Properties predicted by machine learning for known or invented materials (not simulated directly):

formula & method & remark & result \\
\hline
Al$_9$Ni$_{84}$P$_7$ amorphous alloy & ML-r²SCAN & a learned potential made the glass; the modulus is about 15% above a fully relaxed glass's & tensile modulus 123 GPa \\
tetragonal PrSF (001) grown on cubic HfPdSn (110) & ML-r²SCAN+rVV10 & this method failed a lab check & interface separation energy 1.44 J/m^2 \\